Estimated by a model fitted to DFT

Formula	Case	Theory	E_bind (positive if bound) for (Va_Hf–Nᵢ)²⁻ formed from Va_Hf⁴⁻ + Nᵢ²⁺ [eV]
baddeleyite-type hafnium(IV) oxide	vacancy–N defect pair (Va_Hf–Nᵢ)	ML-predicted HSE06 hybrid DFT	4.74